Cu3NbSeS3 (Pmn21) was studied in ML-r²SCAN+rVV10, where its isotope-pure κph at T = 300 K, averaged over directions (BTE, r2SCAN) equals 3.09 W/m·K.
Within ML-r²SCAN+rVV10, CSiO₃ (R3̄) is found to have an isotope-pure κph at T = 300 K, averaged over directions (BTE, r2SCAN) of 20.7 W/m·K.
Within ML-r²SCAN, Sr₂SnSe₃ (P3̄m1) (temperature: 300) is found to have an isotope-pure κph at T = 300 K, averaged over directions (BTE, r2SCAN) of 1.41 W/m·K.
K3Sc3NpS8 (R-3m) was studied in ML-r²SCAN+rVV10, where its isotope-pure κph at T = 300 K, averaged over directions (BTE, r2SCAN) equals 3.16 W/m·K.
Sn₃(PO₄)₂ (tin(II) orthophosphate) (C2/c) was studied in ML-r²SCAN, where its isotope-pure κph at T = 300 K, averaged over directions (BTE, r2SCAN) equals 0.87 W/m·K.
Ba4Ta2TeO12 (R3m) (at 300 K) was studied in ML-r²SCAN, where its isotopically pure κph equals 2.96 W/m·K.
wurtzite-stannite Cu₂MgSiS₄ was studied in ML-r²SCAN, where its isotope-pure κph at T = 300 K, averaged over directions (BTE, r2SCAN) equals 5.1 W/m·K.
CsSbCdTe₃ (Cmcm) (temperature: 300) was studied in ML-r²SCAN, where its isotope-pure κph at T = 300 K, averaged over directions (BTE, r2SCAN) equals 0.56 W/m·K.
Within ML-r²SCAN, Mg₉PRh₂C₆N₇ (P6₃/m) (at T = 300 K) is found to have an isotopically pure κph of 4.8 W/m·K.
Within ML-r²SCAN+U, ScHfWO₆ (P4₂nm) (at T = 300 K) is found to have an isotopically pure κph of 9.8 W/m·K.
Within ML-r²SCAN, Cu₃Sn₂O₇ (C2/m) is found to have an isotope-pure κph at T = 300 K, averaged over directions (BTE, r2SCAN) of 12.0 W/m·K.
Within ML-r²SCAN, Li₃Ca₃BeP₅ (Cmce) is found to have an isotope-pure κph at T = 300 K, averaged over directions (BTE, r2SCAN) of 4.2 W/m·K.
Within ML-r²SCAN, Ra8Ta3NbO18 (Cc) (temperature: 300) is found to have an isotope-pure κph at T = 300 K, averaged over directions (BTE, r2SCAN) of 0.95 W/m·K.
FeO(OH) (iron(III) oxide-hydroxide) (Pmn2₁) was studied in ML-r²SCAN, where its isotope-pure κph at T = 300 K, averaged over directions (BTE, r2SCAN) equals 14.5 W/m·K.
CaF₂ (calcium fluoride) (P3̄m1) (temperature: 300) was studied in ML-r²SCAN+rVV10, where its isotope-pure κph at T = 300 K, averaged over directions (BTE, r2SCAN) equals 6.9 W/m·K.
LuAlO3 (R-3c) (at 300 K) was studied in ML-r²SCAN, where its isotopically pure κph equals 5.5 W/m·K.
Mg₃WN₄ (Pmn2₁) was studied in ML-r²SCAN, where its isotope-pure κph at T = 300 K, averaged over directions (BTE, r2SCAN) equals 41 W/m·K.
Within ML-r²SCAN, LaY₃Te₆ (I4/mcm) is found to have an isotope-pure κph at T = 300 K, averaged over directions (BTE, r2SCAN) of 1.31 W/m·K.
Within ML-r²SCAN, Y₂Zr₆O₁₅ (Amm2) (at T = 300 K) is found to have an isotopically pure κph of 5.3 W/m·K.
TlBC₄N₄ (thallium tetracyanoborate) (I4₁/a) (at T = 300 K) was studied in ML-r²SCAN, where its isotopically pure κph equals 0.82 W/m·K.
RaSiO3 (C2/c) was studied in ML-r²SCAN, where its isotope-pure κph at T = 300 K, averaged over directions (BTE, r2SCAN) equals 2.42 W/m·K.
KTl₃Zn₂B₄O₁₀ (P1) (at T = 300 K) was studied in ML-r²SCAN, where its isotopically pure κph equals 0.55 W/m·K.
LaSeF (lanthanum fluoride selenide) (P2₁/m) (at T = 300 K) was studied in ML-r²SCAN, where its isotopically pure κph equals 3.3 W/m·K.
Within ML-r²SCAN+U, Nb₂P₄O₁₅ (P2₁) (at T = 300 K) is found to have an isotopically pure κph of 1.25 W/m·K.